Properties predicted by machine learning for real and hypothetical materials (not simulated directly).

ML-r2SCAN+rVV10 run on monoclinic ZrMo₂O₈(001) deposited on cubic HoNiSb(110) (remark: this method failed a lab check) finished: work per unit area to separate the interface into two free surfaces = 1.57 J/m²